Approximate values from a learned model for materials that may not exist (not simulated directly)

We ran ML-hybrid DFT (HSE06) on BiAu3Sc4O12 [Im-3, No. 204] and found that its reflectance below the gap is 0.167.
We ran ML-hybrid DFT (HSE06) on SrCuPdO4 [Pnma, No. 62] and found that its reflectance below the gap is 0.183.
We ran ML-hybrid DFT (HSE06) on Sn(PO4)(OH) [P-1, No. 2] and found that its reflectance below the gap is 0.0630.
When LaAcCu2O6 [R32, No. 155] is calculated with ML-r²SCAN+U and HSE06, the reflectance below the gap is 0.257.
When ordered Cs0.5K0.5AgTeCl6 [P312, No. 149] is calculated with ML-hybrid DFT (HSE06), the reflectance below the gap is 0.083.
When aminophenazone (C13H17N3O) [Cc, No. 9] is calculated with ML-r²SCAN and r²SCAN+rVV10, the reflectance below the gap is 0.0609.
When Sr4CoCrO8 [C2/c] is calculated with ML-hybrid DFT (HSE06), the reflectance below the gap is 0.144.
When KSiClO6 [P312, No. 149] is calculated with ML-hybrid DFT (HSE06), the reflectance below the gap is 0.0461.
We ran ML-hybrid DFT (HSE06) on MoTeO4 [C2, No. 5] and found that its reflectance below the gap is 0.163.
We ran ML-r²SCAN+U and HSE06 on MgNiF4 [I41md] and found that its reflectance below the gap is 0.0364.
When MgInGeN3 [Cc, No. 9] is calculated with ML-hybrid DFT (HSE06), the reflectance below the gap is 0.148.
When BaBi4Ti4O15 [I4/mmm] is calculated with ML-hybrid DFT (HSE06), the reflectance below the gap is 0.176.
When magnesium pyrosulfate (MgS2O7) [P-1, No. 2] is calculated with ML-DFT (r2SCAN), the reflectance below the gap is 0.0390.
We ran ML-DFT (r2SCAN) on Be2CON2 [P63mc, No. 186] and found that its reflectance below the gap is 0.096.
We ran ML-r²SCAN and r²SCAN+rVV10 on Ba3BSb2As [P-3m1, No. 164] and found that its reflectance below the gap is 0.246.
When C15H18INO [P-1, No. 2] is calculated with ML-DFT (r2SCAN), the reflectance below the gap is 0.070.